Estimated by a model fitted to DFT

## Imm2 Cu2GeTe3(010) on Pm-3n W(110)
estimated r2SCAN+rVV10 results
work of interfacial separation: 2.82 J/m²

## Fd-3m LiGa(110)/P2_1/c LaTaO4(100)
estimated r2SCAN+rVV10 results
remark: this method failed a lab check: work of separation
work of interfacial separation: 0.96 J/m²